Machine-learning estimates, not calculations

Q: What does ML-predicted HSE06 give for the B_Hf-Na_Hf pair in Hf0.5Zr0.5O2 in hafnia's polar orthorhombic form, with Hf and Zr in alternate (001) planes (remark: shallow levels aren't counted)?
A: The ε(0/-1) referenced to the valence band edge is 1.12 eV.

Task: estimate the ML-HSE06 result for Hf on Ga's site next to Sb on Ga's site in wurtzite GaN in P63mc (remark: shallow levels aren't counted).
Answer: position of the +2/+1 level above the VBM 2.96 eV

Q: What does surrogate HSE06 give for a complex of Sn in place of one Zn atom and Y on the Zn site in crystalline InGaZnO4, with Ga and Zn ordered in rows?
A: The energy lowering upon pairing, Sn_Zn(+2) + Y_Zn(+1) → Sn_Zn–Y_Zn(+3) is -0.57 eV.

Task: estimate the estimated HSE06 hybrid DFT result for an interstitial vanadium atom paired with a substitutional phosphorus dopant in Si-I (remark: shallow levels aren't counted).
Answer: (+/0) level's depth below the conduction band minimum 0.32 eV

Task: estimate the ML-HSE06 result for the O_N-Sn_B complex in cubic BN.
Answer: pair binding energy at total charge +1 1.58 eV

Q: What does ML-HSE06 give for the complex formed by a vanadium interstitial and a Ni interstitial in monoclinic ZrO2?
A: The association energy (Fermi energy at mid-gap, isolated defects minus complex) is -0.14 eV.

Q: What does estimated HSE06 give for beryllium substituting for aluminum paired with tantalum substituting for lanthanum in rhombohedral LaAlO3 (remark: shallow levels aren't counted)?
A: The E(0/-1) − E_VBM is 4.69 eV.

Task: estimate the ML-predicted r2SCAN result for the S_F-V_F pair, q = +2 in CaF2 in Fm-3m (fluorite-type).
Answer: diffusion barrier 1.7 eV

Task: estimate the ML-predicted r2SCAN result for the Si interstitial with charge +2 in La2O3 in P-3m1 (hexagonal).
Answer: migration barrier 1.58 eV

Task: estimate the ML-r2SCAN result for the interstitial N atom in charge state 0 in BAs (zinc-blende).
Answer: migration barrier 1.48 eV

Q: What does ML-estimated HSE06 give for the first-neighbour pair formed by H at an interstitial site and substitutional C on the P site in cubic GaP?
A: The binding energy associated with C_P(-1) + H_i(+1) → C_P–H_i(0) is 1.5 eV.

Q: What does ML-predicted HSE06 give for the N_Ge-C_i pair in germanium?
A: The stabilization energy of the pair in N_Ge(-1) + C_i(0) → N_Ge–C_i(-1) is 2.57 eV.